Properties predicted by machine learning (not calculations):

glassy P0.62Ga0.31K0.07O2.05 by ML-r2SCAN+rVV10 (remark: a learned potential made the glass) → density 2.94 g cm⁻³
cadmium tin phosphide (CdSnP2) [I-42d, no. 122], (101) facet by an ML model of the study of adsorption in HSE06+D4 (starting from r2SCAN's structures) → hydrogen adsorption energy E_ads at the HSE06-D4 level -0.42 eV
PbSnO3/LaxBi1−xLuO3 (x = 0.5) heterojunction, pseudomorphic on KNbO3(001) by an ML model of a dielectric-dependent hybrid with spin–orbit coupling (remark: this method failed a lab check) → valence band offset (PbSnO3 relative to La0.5Bi0.5LuO3) -0.54 eV
LaGaO3/YGaxIn1−xO3 (x = 0.5) heterojunction, pseudomorphic on Sr0.5Pb0.5SnO3(001) by an ML model of a dielectric-dependent hybrid with spin–orbit coupling (remark: this method failed a lab check) → conduction band offset (YGa0.5In0.5O3 relative to LaGaO3) -0.30 eV
amorphous Hf57Lu43 oxide by ML-r2SCAN+rVV10 (remark: a learned potential made the glass) → density 9.40 g cm⁻³
crystalline Sc3Pt/Al2O3, with 2 interfacial O atoms per nm² by ML-r2SCAN meta-GGA (remark: a learned potential made the glass; this method failed a lab check) → effective work function of the metal on the dielectric 3.41 eV
Zr2V2SnGeO11 [P21, no. 4] by ML-r2SCAN+U → hole effective mass 11.7 m0
In0.5Ga0.5As0.0625Sb0.9375/GaAs1−xSbx (x = 0.9375) heterojunction, pseudomorphic on ZnS0.4375Se0.5625(110) by ML-HSE06 with spin–orbit coupling (remark: this method failed a lab check) → conduction band offset (GaAs0.0625Sb0.9375 relative to In0.5Ga0.5As0.0625Sb0.9375) 0.32 eV
SCo [P21/m, no. 11], (010) facet by ML-r2SCAN meta-GGA → WF 5.29 eV
InAs0.5Sb0.5/In0.375Al0.625As0.4375Sb0.5625 on In0.5Al0.5Sb(110) by ML-HSE06 with spin–orbit coupling (remark: this method failed a lab check) → valence band offset (InAs0.5Sb0.5 relative to In0.375Al0.625As0.4375Sb0.5625) 0.09 eV
LaY3O6 (lanthanum yttrium oxide) [P21, no. 4] by ML-HSE06 hybrid DFT → predicted bandgap 5.59 eV
GaSb/In0.1875Al0.5625Ga0.25As0.375Sb0.625 on GaSb(001) by ML-HSE06 with spin–orbit coupling (remark: this method failed a lab check) → valence band offset (GaSb relative to In0.1875Al0.5625Ga0.25As0.375Sb0.625) 0.39 eV
zinc telluride (ZnTe), Li_Zn by ML-r2SCAN+rVV10 with HSE06 band edges (remark: further charges may be stable) → acceptor ionization energy (0/-1) 0.06 eV
glassy Hf0.49Si0.33Nb0.18O2.09 by ML-r2SCAN+rVV10 (remark: a learned potential made the glass) → Young modulus 95 GPa
Mg4V5Ga9O27 [P-43n] by ML-r2SCAN meta-GGA → hole effective mass 18.0 m0
Cs2MnI4 [P21/m] by ML-r2SCAN+U+rVV10 → hole effective mass 2.25 m0